Machine-learned estimates follow: all values approximate what the named method would give, and none is a calculation or measurement. Some random noise has been added.

Using ML-predicted HSE06, we find that the defect-pair binding energy (all species neutral, positive for attraction) for an extra Cr atom between lattice sites immediately neighbouring P on a host lattice site in germanium is about 0.53 eV.
Using ML-predicted r2SCAN, we find that the interfacial segregation energy for one In atom in place of a host Si atom at the buried interface of Nb-covered SiGe(001) (remark: an idealized interface) is -1.4 eV.
Entry for interstitial vanadium in the interfacial region of HfGe2/Si(001) (remark: an idealized interface): ML-predicted r2SCAN segregation energy = -1.30 eV.
For the interfacial dopant segregation energy for an interstitial Pd atom at the interface between Hf5Si3 (Mn5Si3 type) and Si(111) (remark: an idealized interface), the ML-predicted r2SCAN value is about -1.5 eV.
Evaluating the neutral binding energy (referenced to the two isolated neutral defects, positive if pairing is favoured) for the nearest-neighbour configuration of Li occupying one Cu site and S substituting for O in Cu2O (Pn-3m) with ML-predicted HSE06 gives about 0.4 eV.
System: substitutional H and a single Co atom replacing Si side by side in Si; functional: ML-predicted HSE06; defect binding energy (pair and separate parts all uncharged, positive means bound): about 1.5 eV.
Based on ML-predicted r2SCAN, the dopant segregation energy (positive if the dopant prefers the semiconductor interior to every interface site) for an extra O atom between lattice sites where V5Si3 meets SiGe(110) (remark: an idealized interface) is estimated at -1.5 eV.
Estimated work of separation after relaxation for ZrO2(110) (polar orthorhombic hafnia structure) coated with W(110), with N impurities at 1.0e15 cm⁻² at the boundary (remark: not checked against measurements) (ML-predicted r2SCAN): about 1.1 J/m2.
Method: ML-predicted HSE06; property: neutral binding energy (referenced to the two isolated neutral defects, positive if pairing is favoured); structure: a single Ti adatom in the first coordination shell of an extra Pt atom on the monolayer in monolayer MoTe2; value: 2.9 eV.
We consider the F interstitial located at the SiGe(110)/Tl boundary (remark: an idealized interface), for which the ML-predicted r2SCAN segregation energy (best interface site versus semiconductor bulk, negative values favour pile-up) is about -1.9 eV.
The ML-predicted HSE06 prediction for the binding energy (energy released when two neutral defects form a neutral pair) of a defect pair in tetragonal SrTiO3 with a single Mg atom replacing Ti next to the C-on-Sr substitution is 3.21 eV.
The table lists the ML-predicted HSE06 association energy (energy released on pairing, with all species neutral) for the Co_i defect directly beside substitutional Ca on the Ge site in SiGe (F-43m) as 2.4 eV.
ML-predicted HSE06 pair binding strength (energy by which the neutral pair lies below its separate neutral constituents) for one Na atom in an interstitial position with a single Al vacancy as its nearest neighbour in LaAlO3: 8.2 eV.
We report the ML-predicted HSE06 pair binding energy for the Li interstitial next to the B interstitial in germanium (remark: all defects neutral) as 1.01 eV.
